Values estimated by a neural network for real and hypothetical materials (not calculations):

When a (20-23)-oriented surface of hexagonal Fe3Sb [P6_3/mmc] is calculated with ML-DFT-r2SCAN, the γ_surf is 1.13 J/m². We ran ML-DFT-r2SCAN on a (110)-oriented surface of orthorhombic K4Sb3O2F15 [Pmm2] and found that its ionization energy is 7.89 eV. We ran ML-r²SCAN with HSE06's shift on amorphous Ge50Te33Sn17 (remark: a learned potential made the glass; this method failed a lab check) and found that its predicted Tauc bandgap E_g is 0.27 eV. When Zr3Cu4Si2 on Ge(110) is calculated with ML-r²SCAN with HSE06 band edges (remark: this method failed a lab check), the electron Schottky barrier is 0.46 eV.